At the ML-r2SCAN level, CoGaNa2O4 (I-4) shows a distance to the next valence band of 0.094 eV.